ML estimates for real and hypothetical materials (not simulated directly).

Task: estimate the ML-r2SCAN result for Si32.5Zr4.9O38.2N24.4 glass (remark: a learned potential made the glass).
Answer: dielectric constant κ (static) 7.22